# A fitted model's guesses for possibly hypothetical materials (not simulated directly)

With ML-DFT-r2SCAN, we obtain for Ca2SrAs2 [C222] a r2SCAN band gap without spin-orbit coupling of 1.52 eV.
Calculations on C10H13N3O3 [P21, monoclinic] with ML-DFT-r2SCAN yield a r2SCAN band gap without spin-orbit coupling of 2.79 eV.
With ML-DFT-r2SCAN, we obtain for Na2GeH6 [P-3m1, trigonal] a r2SCAN band gap without spin-orbit coupling of 1.51 eV.
With ML-DFT-r2SCAN, we obtain for Sr2ThS6 [P42/nmc, tetragonal] a r2SCAN band gap without spin-orbit coupling of 1.77 eV.
With ML-DFT-r2SCAN, we obtain for strontium gallate [Cm, monoclinic] a r2SCAN band gap without spin-orbit coupling of 3.54 eV.
With ML-DFT-r2SCAN, we obtain for (CNO3Br)(PF6) [P-1, triclinic] a r2SCAN band gap without spin-orbit coupling of 1.78 eV.
Calculations on Ba4Sb2GeS11 [Cmc21] with ML-DFT-r2SCAN yield a r2SCAN band gap without spin-orbit coupling of 1.80 eV.
Calculations on Rb2BaAs2O6 [P21/c, monoclinic] with ML-DFT-r2SCAN yield a r2SCAN band gap without spin-orbit coupling of 4.45 eV.
Calculations on Cs2Na2Te2Se6 [C2/m, monoclinic] with ML-DFT-r2SCAN yield a r2SCAN band gap without spin-orbit coupling of 1.43 eV.
Calculations on K3InBr6 [P21/c, monoclinic] with ML-DFT-r2SCAN yield a r2SCAN band gap without spin-orbit coupling of 3.43 eV.
Calculations on Cs3AgTe2 [R-3c, rhombohedral] with ML-DFT-r2SCAN yield a r2SCAN band gap without spin-orbit coupling of 2.35 eV.
Calculations on SrPb2S3 [Immm, orthorhombic] with ML-DFT-r2SCAN yield a r2SCAN band gap without spin-orbit coupling of 1.82 eV.
Calculations on Ba6CrBi4O14 [Pnn2, orthorhombic] with ML-DFT-r2SCAN yield a r2SCAN band gap without spin-orbit coupling of 0.84 eV.
With ML-DFT-r2SCAN, we obtain for Te2Pd(SeO3)2 [C2/m, monoclinic] a r2SCAN band gap without spin-orbit coupling of 1.10 eV.
With ML-DFT-r2SCAN, we obtain for AlSiTe3 [P-31m, trigonal] a r2SCAN band gap without spin-orbit coupling of 1.39 eV.
With ML-DFT-r2SCAN, we obtain for CsZrAsO5 [C2/c, monoclinic] a r2SCAN band gap without spin-orbit coupling of 4.09 eV.
Calculations on BeSnSb2 [I-42d] with ML-DFT-r2SCAN yield a r2SCAN band gap without spin-orbit coupling of 0.28 eV.
With ML-DFT-r2SCAN, we obtain for Cs2Te2 [P-62m, hexagonal] a r2SCAN band gap without spin-orbit coupling of 1.03 eV.
With ML-DFT-r2SCAN, we obtain for Mg4TiGa8Sn3O24 [C2/c, monoclinic] a r2SCAN band gap without spin-orbit coupling of 3.15 eV.
Calculations on trifluoramine oxide [P212121, orthorhombic] with ML-DFT-r2SCAN yield a r2SCAN band gap without spin-orbit coupling of 5.30 eV.
With ML-DFT-r2SCAN, we obtain for GaInNb2O8 [C2/m, monoclinic] a r2SCAN band gap without spin-orbit coupling of 3.51 eV.
With ML-DFT-r2SCAN, we obtain for Ca12AsP7 [P-3m1] a r2SCAN band gap without spin-orbit coupling of 1.53 eV.
Calculations on yttrium scandate [Pnma, orthorhombic] with ML-DFT-r2SCAN yield a r2SCAN band gap without spin-orbit coupling of 5.05 eV.
With ML-DFT-r2SCAN, we obtain for C5H8O5Ca [P21/c, monoclinic] a r2SCAN band gap without spin-orbit coupling of 5.36 eV.